| crystal | space group | method | remark | result |
|---|---|---|---|---|
| hexagonal Pd₂Si(112̄1) on a tetragonal AlInP₂(100) [zincblende (110)] substrate | - | ML-r²SCAN+rVV10 with HSE06 band edges | this method failed a lab check | p-type Schottky barrier 1.1 eV |
| Y2Si3ZnAu4 | P-4m2 | ML-r²SCAN | - | abs. cross section per particle volume (small sphere in water, 400–700 nm) 14 μm²/μm³ |
| triclinic Ba₈Ca₄S₃Sb₆ | No. 1 | ML-r²SCAN+rVV10 | - | energy offset of the second conduction band from the first 0.2 eV |
| triclinic BiCaO₆SrY | No. 2 | ML-r²SCAN+rVV10 shifted to the HSE06 gap | - | optical absorption edge at 1 μm⁻¹ (direct transitions only) 4.2 eV |